Task: estimate the ML-r2SCAN+rVV10 with HSE06 band edges result for Pm-3m LuMg(100) on Cmcm MgTi2O5(001) (remark: this method failed a lab check).
Answer: electron barrier 0.42 eV

Task: estimate the ML-r2SCAN meta-GGA result for the bismuth indium tungsten oxide BiIn2WO8 [Cmmm].
Answer: shear modulus 73 GPa

Task: estimate the ML-r2SCAN+rVV10 with HSE06 band edges result for the La(0001) [P6_3/mmc]/BAs(111)B [F-43m] contact (remark: this method failed a lab check).
Answer: electron barrier 1.10 eV

Q: What does ML-r2SCAN meta-GGA give for ScMgAl2 intermetallic [I4_1/amd]?
A: The resistivity at 300 K is 13.3 μΩ cm.

Q: What does ML-r2SCAN meta-GGA give for TiSi2 on N-terminated diamond(001)?
A: The interface energy is 2.15 J/m².

Task: estimate the ML-r2SCAN meta-GGA result for the cesium magnesium chloride Cs4MgCl6 [R-3c].
Answer: bulk modulus 15.8 GPa

Task: estimate the ML-r2SCAN+rVV10 with HSE06 band edges result for a Ni(001) coating on sinoite-type Si2N2O(010).
Answer: electron barrier 4.17 eV

Task: estimate the ML-r2SCAN meta-GGA result for Ti-doped Ru at 600 K.
Answer: free energy of segregation to grain boundaries -0.28 eV

Q: What does ML-r2SCAN+rVV10 give for the zirconium thallium cadmium chloride Zr2Tl6Cd9Cl32 [C2/m]?
A: The mean lattice thermal conductivity with one isotope of each element at 300 K by the Boltzmann equation in r2SCAN is 0.39 W/(m K).

Task: estimate the ML-r2SCAN meta-GGA result for a-SiO2/(Sr,P)O_x/a-HfO2 (Sr:P = 50:50 in the interlayer) (remark: a learned potential made the glass; this method failed a lab check; the HfO2 is largely crystalline).
Answer: threshold shift -0.680 V

Q: What does ML-r2SCAN+rVV10 give for a-Ta0.52Al0.28Nb0.2O2.22 (remark: a learned potential made the glass)?
A: The Young's modulus is 91 GPa.

Q: What does ML-HSE06 hybrid DFT give for amorphous silicon tantalum oxynitride (Ta/(Si+Ta) = 0.4, N/(N+O) = 0.16) (remark: a learned potential made the glass)?
A: The estimated gap with tail states is 3.73 eV.

Q: What does ML-r2SCAN meta-GGA give for the (130) surface of CuHf6N4 [Cmcm]?
A: The work function is 3.28 eV.

Task: estimate the ML-r2SCAN with HSE06 band edges result for YGe deposited on BP(001) (remark: this method failed a lab check).
Answer: electron barrier 0.94 eV

Q: What does ML-r2SCAN+rVV10 give for a-La0.57Ta0.43O1.93 (remark: a learned potential made the glass)?
A: The density is 7.13 g/cm³.

Q: What does ML-r2SCAN+rVV10 with HSE06 band edges give for an AgGaTe2(110) [I-42d]/BiVO4(010) [Pbcn] stack?
A: The valence offset (film less substrate) is 2.87 eV.

Task: estimate the ML-r2SCAN+rVV10 result for Ir4Si5(100) [P2_1/m]/SrTiO3(100) [Pm-3m], coincidence cell 2 (remark: this method failed a lab check).
Answer: work of separation 2.18 J/m²

Q: What does ML-r2SCAN meta-GGA give for a dilute Y impurity in bcc chromium?
A: The heat of solution from its element is 3.23 eV.

Q: What does ML-r2SCAN, quasi-harmonic to first order give for the strontium calcium magnesium silicide Sr12CaMgSi4 [R3m]?
A: The mean linear thermal expansion at 300 K by r2SCAN is 17.0 10⁻⁶/K.

Task: estimate the ML model of a learned potential result for In0.39Ga0.32Ge0.24Sb0.05 metallic glass.
Answer: density 5.23 g/cm³

Q: What does ML-r2SCAN+rVV10 give for LiCl(100) [Fm-3m]/WO3(001) [P4/nmm] (remark: this method failed a lab check)?
A: The work of separation is 0.22 J/m².

Task: estimate the ML-r2SCAN+rVV10 result for BiInS3 [Ama2] (remark: without LO-TO splitting).
Answer: highest zone-center phonon frequency 304 cm⁻¹

Task: estimate the ML-r2SCAN+rVV10 with HSE06 band edges result for a Sn(100) coating on M′-fergusonite-type YTaO4(010).
Answer: electron barrier 1.17 eV

Q: What does ML-r2SCAN+rVV10 give for the In2Te5 bilayer (space group No. 15) (remark: this method failed a lab check)?
A: The work of separation is 0.283 J/m².

Q: What does ML-RPBE give for the (121) surface of Cu2GaAl [Pmmn]?
A: The work function is 4.35 eV.

Q: What does ML-r2SCAN meta-GGA give for the iron indium germanide Fe8In2Ge [C2/m]?
A: The bulk modulus is 130 GPa.

Task: estimate the ML-r2SCAN with HSE06 band edges result for a F-for-O substitution in magnesium orthosilicate [Imma] (in the growth that favours it most) (remark: further charges may be stable).
Answer: formation energy with Fermi level in mid gap 0.86 eV

Task: estimate the ML-r2SCAN+U result for SrScFeTiO6 [R3] (remark: without LO-TO splitting).
Answer: highest zone-center phonon frequency 754 cm⁻¹

Q: What does ML-HSE06+SOC give for Mg0.375Cd0.625Te/CdTe, pseudomorphic on GaSb(001) (remark: this method failed a lab check)?
A: The hole barrier from the first layer into the second is -0.28 eV.

Task: estimate the ML-r2SCAN meta-GGA result for the (041) surface of HfRhGe2 [Pbam].
Answer: surface energy 1.37 J/m²

Q: What does ML-r2SCAN meta-GGA give for ZrMgGeO5 [P-1]?
A: The electronic permittivity is 3.63.

Q: What does ML-r2SCAN+rVV10 give for amorphous Si73Zr27 oxide (remark: a learned potential made the glass)?
A: The formation energy is -3.12 eV/atom.